Estimated by a model fitted to DFT

ML-estimated r2SCAN+rVV10 predicts that Pm-3m AuZn(110) on P63/mmc Ti3Al(10-10) has a separation work of 3.3 J m-2. ML-estimated r2SCAN+rVV10 predicts that I4/mcm Hf₂Si (101) on P6₃/mmc InGaO₃ (0001) (remark: this method failed a lab check: work of separation) has a separation work of 2.8 J m-2. ML-estimated r2SCAN+rVV10 gives Fm-3m Au(110) on I4/mcm TiSb2(110) a separation work of 2.2 J m-2. ML-estimated r2SCAN+rVV10 predicts that P6₃/mmc NiSb (10-11) on Fm-3m Li₂Te (110) (remark: this method failed a lab check: work of separation) has a separation work of 0.9 J m-2. ML-estimated r2SCAN+rVV10 predicts that P-4m2 CdZnTe₂ (001) [zincblende (100)] on Fm-3m CaS (100) has a separation work of 0.5 J m-2. ML-estimated r2SCAN+rVV10 gives P6322 BaAl2O4(0001) on F-43m TaRuSb(110) a separation work of 1.6 J m-2. ML-estimated r2SCAN+rVV10 predicts that Cmcm YSi (111) on R-3m Ba₃P₂O₈ (01-15) (remark: this method failed a lab check: work of separation) has a separation work of 1.2 J m-2. ML-estimated r2SCAN+rVV10 predicts that I4₁/a BaWO₄ (101) on Pbam PbZrO₃ (011) has a separation work of 0.9 J m-2. ML-estimated r2SCAN+rVV10 gives P6₃/mmc PtSb (10-11) on Fm-3m PbSe (100) (remark: this method failed a lab check: work of separation) a separation work of 1 J m-2. ML-estimated r2SCAN+rVV10 gives R-3m KNdTe₂ (0001) on P6₃mc BeO (10-10) a separation work of 0.4 J m-2. ML-estimated r2SCAN+rVV10 gives R-3m CuGaO2(01-12) on I-42d CuBSe2(110) a separation work of 0.5 J m-2. ML-estimated r2SCAN+rVV10 predicts that Pm-3m Cu₃Au (111) on P-3m1 TiS₂ (0001) (remark: this method failed a lab check: work of separation) has a separation work of 1.2 J m-2.